Approximate values: calculated results with some random noise added.

Note that the approximate HSE06 relative solute energy in bulk Si₀.₇₅Ge₀.₂₅ (solute in bulk Si taken as zero) for Na_i at the Si₀.₇₅Ge₀.₂₅/Si(110) heterointerface (1.19×10¹⁴ cm⁻²) (remark: the alloy is an ordered stand-in) is about -0.16 eV.
Next is an interfacial B_Ge or B_Si defect in the Si₀.₅Ge₀.₅/Si(001) heterostructure (1.69×10¹⁴ cm⁻²) (remark: the alloy is an ordered stand-in), where approximate HSE06 puts the relative solute energy in bulk Si₀.₅Ge₀.₅ (solute in bulk Si taken as zero) at -0.46 eV.
With the approximate HSE06 functional, the relative solute energy in bulk Si₀.₇₅Ge₀.₂₅ (solute in bulk Si taken as zero) for an interfacial Zn_Ge or Zn_Si defect in the Si₀.₇₅Ge₀.₂₅/Si(110) heterostructure (1.19×10¹⁴ cm⁻²) (remark: the alloy is an ordered stand-in) works out to about -0.39 eV.
With the approximate HSE06 functional, the relative solute energy in bulk Si₀.₅Ge₀.₅ (solute in bulk Si taken as zero) for Cu_i at the Si₀.₅Ge₀.₅/Si(110) heterointerface (1.19×10¹⁴ cm⁻²) (remark: the alloy is an ordered stand-in) works out to about 0.2 eV.
The relative solute energy in bulk Si₀.₅Ge₀.₅ (solute in bulk Si taken as zero) that approximate HSE06 assigns to an interfacial S_Ge or S_Si defect in the Si₀.₅Ge₀.₅/Si(110) heterostructure (1.19×10¹⁴ cm⁻²) (remark: the alloy is an ordered stand-in) is about -0.22 eV.
Approximate HSE06 relative solute energy in bulk Si₀.₅Ge₀.₅ (solute in bulk Si taken as zero) for Se in place of Ge or Si at the interface of Si0.5Ge0.5 on Si(111) (1.95×10¹⁴ per cm²) (remark: the alloy is an ordered stand-in): about 0.06 eV.
For nitrogen occupying the phosphorus site at the boundary between the In₀.₅Al₀.₅P layer and the underlying In₀.₅Ga₀.₅P(001) (1.55×10¹⁴ cm⁻²), approximate r²SCAN gives the E(dopant in In₀.₅Al₀.₅P) − E(dopant in In₀.₅Ga₀.₅P) as -0.7 eV.
The relative solute energy in bulk Si₀.₇₅Ge₀.₂₅ (solute in bulk Si taken as zero) for an interfacial Be_Ge or Be_Si defect in the Si₀.₇₅Ge₀.₂₅/Si(001) heterostructure (1.69×10¹⁴ cm⁻²) (remark: the alloy is an ordered stand-in), according to approximate r²SCAN, is about -0.4 eV.
Question: For an interfacial Pb_Ge or Pb_Si defect in the Si₀.₇₅Ge₀.₂₅/Si(001) heterostructure (1.69×10¹⁴ cm⁻²) (remark: the alloy is an ordered stand-in), what is the relative solute energy in bulk Si₀.₇₅Ge₀.₂₅ (solute in bulk Si taken as zero) in approximate HSE06? Answer: -0.1 eV.
Density functional theory with approximate r²SCAN puts the relative solute energy in bulk Si₀.₇₅Ge₀.₂₅ (solute in bulk Si taken as zero) for an interfacial Sn_Ge or Sn_Si defect in the Si₀.₇₅Ge₀.₂₅/Si(001) heterostructure (1.69×10¹⁴ cm⁻²) (remark: the alloy is an ordered stand-in) at 0.0 eV.
The short answer is that the approximate r²SCAN E(dopant in In₀.₅Ga₀.₅P) − E(dopant in GaAs) for Sn in place of Ga or In at the interface of In0.5Ga0.5P on GaAs(001) (1.56×10¹⁴ per cm²) is 0.06 eV.
Note that the approximate r²SCAN relative solute energy in bulk Si₀.₇₅Ge₀.₂₅ (solute in bulk Si taken as zero) for an interfacial Be_Ge or Be_Si defect in the Si₀.₇₅Ge₀.₂₅/Si(110) heterostructure (1.19×10¹⁴ cm⁻²) (remark: the alloy is an ordered stand-in) is -0.36 eV.
The value we adopt for the approximate HSE06 relative solute energy in bulk GaAs (solute in bulk Ge taken as zero) of O_i at the GaAs/Ge(110) heterointerface (1.46×10¹⁴ cm⁻²) is 0.5 eV.
Approximate r²SCAN E(dopant in In₀.₅Ga₀.₅P) − E(dopant in GaAs) for Cu_i at the In₀.₅Ga₀.₅P/GaAs(001) heterointerface (1.56×10¹⁴ cm⁻²): about -0.29 eV.
Here the relative solute energy in bulk Si₀.₅Ge₀.₅ (solute in bulk Ge taken as zero) for substitutional Te on Ge or Si sites at the Si₀.₅Ge₀.₅/Ge(001) interface (1.55×10¹⁴ cm⁻²) (remark: the alloy is an ordered stand-in) is given by approximate HSE06 as about -0.3 eV.
Modelling antimony occupying the nitrogen site at the boundary between the AlN layer and the underlying GaN(0001) (2.85×10¹⁴ cm⁻²) with approximate r²SCAN, one finds that the E(dopant in AlN) − E(dopant in GaN) is 2.0 eV.
In the approximate r²SCAN description of Ge on (001)-oriented Si₀.₂₅Ge₀.₇₅ with Sb occupying Ge or Si lattice sites at the interface (1.59×10¹⁴ cm⁻²) (remark: the alloy is an ordered stand-in), the energy to move the impurity from the Si₀.₂₅Ge₀.₇₅ interior to the germanium interior is about 0.0 eV.
